Learned estimates of DFT results (not calculations):

We ran ML-r2SCAN on a film of crystalline MoNiC2 on a-ZrO2 (remark: a learned potential made the glass) and found that its unrelaxed interfacial separation energy per unit area is 1.71 J/m^2.